Estimates for ideal, clean interfaces

crystal & method & remark & result \\
\hline
P6222 NbGe2(0001) on P6/mmm ZrB2(0001) & surrogate r2SCAN+rVV10 & - & work of separation (WoS) 4.42 J/m² \\
Fm-3m Al(110) on Fm-3m LiH(100) & surrogate r2SCAN+rVV10 & this method failed a lab check: work of separation & work of separation (WoS) 0.46 J/m² \\
Ti$_2$GaN (0001)/NbGe$_2$ (0001) & surrogate r2SCAN+rVV10 & - & work of separation (WoS) 5.47 J/m² \\
Fddd RuAl2(101) on Fm-3m Ar(100) & surrogate r2SCAN+rVV10 & - & work of separation (WoS) 0.17 J/m² \\
RuAl (110)/WB (110) (α-MoB structure) interface & surrogate r2SCAN+rVV10 & this method has passed no lab check, and failed one on pairs that react & interfacial cleavage energy 4.05 J/m² \\
F-43m LiAlSi(110) on P42/mnm TiO2(110) & surrogate r2SCAN+rVV10 & - & work of separation (WoS) 1.23 J/m² \\
Ti$_3$AlN (100)/Ta$_2$B (211) & surrogate r2SCAN+rVV10 & - & work of separation (WoS) 3.98 J/m² \\
Pm-3m YB6(110) on Fm-3m Au(111) & surrogate r2SCAN+rVV10 & - & work of separation (WoS) 2.13 J/m² \\